Estimated by a model fitted to DFT

{"formula": "hexagonal BaAg5(11-21)/orthorhombic Si2N2O(110) interface", "xc": "ML-r2SCAN+rVV10", "remark": "this method failed a lab check: work of separation", "W_sep [J m⁻²]": 1.75}
{"formula": "R3m NiS(11-20) on Pm-3m ZrRh3(110)", "xc": "ML-r2SCAN+rVV10", "W_sep [J m⁻²]": 2.79}
{"formula": "cubic Si(100)/cubic MgSc2S4(100) interface", "xc": "ML-r2SCAN+rVV10", "W_sep [J m⁻²]": 1.37}
{"formula": "cubic TmAu(110)/orthorhombic ZnGeN2(010) interface", "xc": "ML-r2SCAN+rVV10", "remark": "this method failed a lab check: work of separation", "W_sep [J m⁻²]": 2.47}
{"formula": "monoclinic Pt3Si(10-1)/rhombohedral MnTiO3(01-12) interface", "xc": "ML-r2SCAN+rVV10", "remark": "this method failed a lab check: work of separation", "W_sep [J m⁻²]": 1.54}
{"formula": "tetragonal Ti3Ge(110)/hexagonal CdSe(11-20) interface", "xc": "ML-r2SCAN+rVV10", "remark": "this method failed a lab check: work of separation", "W_sep [J m⁻²]": 1.65}
{"formula": "Im-3m Nb(110) on R-3 SbI3(0001)", "xc": "ML-r2SCAN+rVV10", "remark": "this method failed a lab check: work of separation", "W_sep [J m⁻²]": 1.76}
{"formula": "tetragonal CdAs2(110)/rhombohedral RbErS2(10-14) interface", "xc": "ML-r2SCAN+rVV10", "W_sep [J m⁻²]": 0.66}
{"formula": "rhombohedral Ag3AsS3(11-20)/rhombohedral CuCrO2(1-102) interface", "xc": "ML-r2SCAN+rVV10", "W_sep [J m⁻²]": 1}
{"formula": "orthorhombic HfSi(001)/rhombohedral TlErS2(0001) interface", "xc": "ML-r2SCAN+rVV10", "remark": "this method failed a lab check: work of separation", "W_sep [J m⁻²]": 1.09}
{"formula": "P63/mmc Zr2InN(0001) on P4/mmm NbIr(110)", "xc": "ML-r2SCAN+rVV10", "W_sep [J m⁻²]": 5.01}
{"formula": "tetragonal PdHg(101)/cubic Nb(110) interface", "xc": "ML-r2SCAN+rVV10", "W_sep [J m⁻²]": 3.3}
{"formula": "I4/mmm ZrAl3(001) on P6/mmm ScB2(11-20)", "xc": "ML-r2SCAN+rVV10", "W_sep [J m⁻²]": 3.06}
{"formula": "I-42d ZnGeP2(110) on R-3m RbErO2(10-14)", "xc": "ML-r2SCAN+rVV10", "W_sep [J m⁻²]": 0.72}
{"formula": "CuAu(101)/CaMoO4(001) interface", "xc": "ML-r2SCAN+rVV10", "remark": "this method failed a lab check: a work of adhesion's change between two substrates", "W_sep [J m⁻²]": 0.52}
{"formula": "hexagonal CdBr2(0001)/cubic LiH(100) interface", "xc": "ML-r2SCAN+rVV10", "W_sep [J m⁻²]": 0.23}
{"formula": "Fm-3m Pt(111) on P213 PtAl(100)", "xc": "ML-r2SCAN+rVV10", "W_sep [J m⁻²]": 3.76}
{"formula": "Cd(0001)/MoB2(10−14) interface", "xc": "ML-r2SCAN+rVV10", "remark": "this method has passed no lab check, and failed one on pairs that react", "W_sep [J m⁻²]": 1.75}
{"formula": "orthorhombic ZrGe(001)/cubic Li2S(111) interface", "xc": "ML-r2SCAN+rVV10", "remark": "this method failed a lab check: work of separation", "W_sep [J m⁻²]": 1.02}
{"formula": "tetragonal BPO4(100)/orthorhombic BiF3(010) interface", "xc": "ML-r2SCAN+rVV10", "W_sep [J m⁻²]": 0.93}
{"formula": "tetragonal KInTe2(211)/monoclinic ZnV2O6(001) interface", "xc": "ML-r2SCAN+rVV10", "W_sep [J m⁻²]": 0.41}
{"formula": "Pnma IrGe(101) on P63/mmc Tc(0001)", "xc": "ML-r2SCAN+rVV10", "W_sep [J m⁻²]": 3.91}
{"formula": "Fm-3m Co2MnGa(100) on R-3m LiPb(10-11)", "xc": "ML-r2SCAN+rVV10", "W_sep [J m⁻²]": 2.26}
{"formula": "cubic Rb2S(111)/monoclinic Ta2O5(100) interface", "xc": "ML-r2SCAN+rVV10", "W_sep [J m⁻²]": 0.35}
{"formula": "cubic Cu3NbSe4(110)/orthorhombic CsPbBr3(010) interface", "xc": "ML-r2SCAN+rVV10", "W_sep [J m⁻²]": 0.6}
{"formula": "tetragonal VNi3(101)/rhombohedral TeO3(0001) interface", "xc": "ML-r2SCAN+rVV10", "remark": "this method failed a lab check: work of separation", "W_sep [J m⁻²]": 6.23}
{"formula": "cubic HfB12(111)/cubic Al(111) interface", "xc": "ML-r2SCAN+rVV10", "W_sep [J m⁻²]": 3.26}
{"formula": "hexagonal Ru(10-11)/hexagonal TaB2(0001) interface", "xc": "ML-r2SCAN+rVV10", "W_sep [J m⁻²]": 5.98}
{"formula": "cubic NiAl(110)/cubic YPd3(110) interface", "xc": "ML-r2SCAN+rVV10", "W_sep [J m⁻²]": 3.65}
{"formula": "tetragonal Hf3Ge(100)/cubic TiN(100) interface", "xc": "ML-r2SCAN+rVV10", "W_sep [J m⁻²]": 2.77}
{"formula": "orthorhombic PtGe2(110)/trigonal Ba3MgNb2O9(01-11) interface", "xc": "ML-r2SCAN+rVV10", "remark": "this method failed a lab check: work of separation", "W_sep [J m⁻²]": 0.99}
{"formula": "cubic Ag(100)/cubic FeSi(100) interface", "xc": "ML-r2SCAN+rVV10", "remark": "this method failed a lab check: work of separation", "W_sep [J m⁻²]": 2.42}